Estimates from a network trained on simulations (not simulated directly)

P42/nmc HgI2(001) on Pa-3 PdAs2(100) | ML-r2SCAN+rVV10 (remark: this method failed a lab check) | work of separation 0.33 J m⁻²